Estimated by a model fitted to DFT

{"compound": "film of Be(101̄0) [P6₃/mmc] on NaInSe₂(112̄0) [R3̄m]", "method": "ML-r2SCAN+rVV10", "remark": "this method failed a lab check: work of separation", "work of interfacial separation [J/m2]": 1.24}
{"compound": "film of TiTe₂(0001) [P3̄m1] on YSi(010) [Cmcm]", "method": "ML-r2SCAN+rVV10", "work of interfacial separation [J/m2]": 1.4}
{"compound": "film of ThO₂(110) [Fm3̄m] on Sb₂Se₃(100) [Pnma]", "method": "ML-r2SCAN+rVV10", "work of interfacial separation [J/m2]": 0.44}
{"compound": "Li(110) on MgWO4(−111) (wolframite structure)", "method": "ML-r2SCAN+rVV10", "remark": "this method failed a lab check: a work of adhesion's change between two substrates", "work of separation (WoS) [J/m2]": 1.68}
{"compound": "film of LaScO₃(100) [Pnma] on NaBr(110) [Fm3̄m]", "method": "ML-r2SCAN+rVV10", "work of interfacial separation [J/m2]": 0.96}
{"compound": "film of ZrIr₃(100) [Pm3̄m] on LaMg₃(100) [Fm3̄m]", "method": "ML-r2SCAN+rVV10", "work of interfacial separation [J/m2]": 3.93}
{"compound": "film of Mo₂C(101) [Pbcn] on HgIn(101̄4) [R3̄m]", "method": "ML-r2SCAN+rVV10", "work of interfacial separation [J/m2]": 2.73}
{"compound": "film of TaSe₃(001) [P2₁/m] on NiAs(101̄1) [P6₃/mmc]", "method": "ML-r2SCAN+rVV10", "work of interfacial separation [J/m2]": 1.09}
{"compound": "film of HfRu(100) [Pm3̄m] on Ni₃Sn₄(100) [C2/m]", "method": "ML-r2SCAN+rVV10", "work of interfacial separation [J/m2]": 4.13}
{"compound": "film of Zr₅Ge₃(101̄0) [P6₃/mcm] on BaWO₄(001) [I4₁/a]", "method": "ML-r2SCAN+rVV10", "remark": "this method failed a lab check: work of separation", "work of interfacial separation [J/m2]": 1.39}
{"compound": "Pm-3m Ca3BiN(110) on P41212 SiO2(100)", "method": "ML-r2SCAN+rVV10", "work of interfacial separation [J/m2]": 3.5}
{"compound": "film of CaMg₂As₂(0001) [P3̄m1] on BaSe₃(101) [P4̄2₁m]", "method": "ML-r2SCAN+rVV10", "work of interfacial separation [J/m2]": 0.83}
{"compound": "film of CsICl₂(101̄1) [R3̄m] on Ba₂BiSbO₆(112̄0) [R3̄]", "method": "ML-r2SCAN+rVV10", "work of interfacial separation [J/m2]": 0.63}
{"compound": "P6/mmm NbAu2(10-10) on Fm-3m PbS(110)", "method": "ML-r2SCAN+rVV10", "remark": "this method failed a lab check: work of separation", "work of interfacial separation [J/m2]": 2.12}
{"compound": "film of FeRh(100) [Pm3̄m] on Nb(111) [Im3̄m]", "method": "ML-r2SCAN+rVV10", "work of interfacial separation [J/m2]": 4.52}
{"compound": "Fm-3m ThGe(100) on P63/mmc Re(10-10)", "method": "ML-r2SCAN+rVV10", "work of interfacial separation [J/m2]": 3.82}